Estimates for ideal, clean interfaces

- tetragonal Zr₃Te(101) with a hexagonal Hf(0001) overlayer: ML-predicted r²SCAN+rVV10 work of separation 3 J/m²
- rhombohedral RbLaS₂(0001) with an α-Ga(001) overlayer: ML-predicted r²SCAN+rVV10 (remark: this method failed a lab check: work of separation) work of separation 0.3 J/m²
- Cu3Au(111) on YF3(010) (β-YF3 structure): ML-predicted r²SCAN+rVV10 (remark: this method failed a lab check: a work of adhesion's change between two substrates) work of separation 0.4 J/m²
- C15 MgCu₂(111) with a tetragonal MoO₂(100) overlayer: ML-predicted r²SCAN+rVV10 work of separation 2.1 J/m²
- cubic TaIr₃(100) with a bcc V(100) overlayer: ML-predicted r²SCAN+rVV10 work of separation 6 J/m²
- cubic AlAs(110) with a C40 TaGe₂(10-10) overlayer: ML-predicted r²SCAN+rVV10 (remark: this method failed a lab check: work of separation) work of separation 1.5 J/m²
- La(111)/Y₂SiO₅(001): ML-predicted r²SCAN+rVV10 (remark: this method failed a lab check: a work of adhesion's change between two substrates) work of separation 1.4 J/m²
- trigonal SrZn₂As₂(10-11) with a rhombohedral PdCoO₂(01-12) overlayer: ML-predicted r²SCAN+rVV10 (remark: this method failed a lab check: work of separation) work of separation 0.9 J/m²
- cubic SrSe(100) with a tetragonal W₂B(001) overlayer: ML-predicted r²SCAN+rVV10 (remark: this method failed a lab check: work of separation) work of separation 1.2 J/m²
- rhombohedral BaSnF₆(01-12) with a pyrochlore Bi₂Ir₂O₇(100) overlayer: ML-predicted r²SCAN+rVV10 (remark: this method failed a lab check: work of separation) work of separation 0.5 J/m²
- trigonal MgI₂(0001) with an AlB2-type YSi₂(11-20) overlayer: ML-predicted r²SCAN+rVV10 (remark: this method failed a lab check: work of separation) work of separation 0.3 J/m²
- hexagonal CuScO₂(10-10) with a hexagonal Pd₂Si(11-21) overlayer: ML-predicted r²SCAN+rVV10 (remark: this method failed a lab check: work of separation) work of separation 1.1 J/m²
- bcc W(111) with a hexagonal TaS₂(0001) overlayer: ML-predicted r²SCAN+rVV10 work of separation 2.4 J/m²
- Ce(111)/La₂SiO₅(−101): ML-predicted r²SCAN+rVV10 (remark: this method failed a lab check: a work of adhesion's change between two substrates) work of separation 1.2 J/m²
- hexagonal ZnO(0001)A with a hexagonal AuSn(0001) overlayer: ML-predicted r²SCAN+rVV10 (remark: this method failed a lab check: work of separation) work of separation 1.8 J/m²
- hexagonal Mg(10-10) with a cubic Fe₄N(100) overlayer: ML-predicted r²SCAN+rVV10 work of separation 2.5 J/m²
- P-3m1 Ti2O(0001) on Fd-3m MgAl2O4(111): ML-predicted r²SCAN+rVV10 (remark: this method failed a lab check: work of separation) work of separation 3.7 J/m²
- fcc Au(100) with a monoclinic Ni₃Sn₄(100) overlayer: ML-predicted r²SCAN+rVV10 work of separation 2.5 J/m²
- monoclinic Ir₄Si₅(001) with a tetragonal VNi₃(001) overlayer: ML-predicted r²SCAN+rVV10 work of separation 4.5 J/m²
- ε-GaSe(0001) with a trigonal IrGe₄(10-11) overlayer: ML-predicted r²SCAN+rVV10 (remark: this method failed a lab check: work of separation) work of separation 0.3 J/m²
- P63/mmc TaS2(0001) on Pm-3n V3Sb(111): ML-predicted r²SCAN+rVV10 work of separation 2.5 J/m²
- monoclinic TaS₃(10-1) with a trigonal PtSe₂(0001) overlayer: ML-predicted r²SCAN+rVV10 work of separation 0.3 J/m²
- monoclinic ZrSe₃(101) with a hexagonal WN(10-10) overlayer: ML-predicted r²SCAN+rVV10 (remark: this method failed a lab check: work of separation) work of separation 0.5 J/m²
- orthorhombic LaGaO₃(001) with a cubic ScAuSn(110) overlayer: ML-predicted r²SCAN+rVV10 work of separation 1.6 J/m²
- orthorhombic CaMnO₃(010) with a cubic MgS(100) overlayer: ML-predicted r²SCAN+rVV10 work of separation 1.8 J/m²
- W(110)/Mo₂N(001): ML-predicted r²SCAN+rVV10 (remark: this method has passed no lab check, and failed one on pairs that react) work of separation 4.5 J/m²
- P-3m1 Sc2C(10-10) on Fm-3m Pt(110): ML-predicted r²SCAN+rVV10 work of separation 5 J/m²
- Tl(0001) on B-ended Mo2B(001) (CuAl2 structure): ML-predicted r²SCAN+rVV10 (remark: this method has passed no lab check, and failed one on pairs that react) work of separation 1.6 J/m²
- hexagonal CdS(10-10) with a tetragonal NbAs(101) overlayer: ML-predicted r²SCAN+rVV10 (remark: this method failed a lab check: work of separation) work of separation 1.2 J/m²
- tetragonal Zr₅Te₄(100) with an orthorhombic Y₃Ge₅(011) overlayer: ML-predicted r²SCAN+rVV10 work of separation 1.1 J/m²
- fcc Ni(100) with a monoclinic CuAl(11-2) overlayer: ML-predicted r²SCAN+rVV10 work of separation 4.1 J/m²
- R-3c LaAlO3(11-20) on P21/c LaTaO4(001): ML-predicted r²SCAN+rVV10 work of separation 1.8 J/m²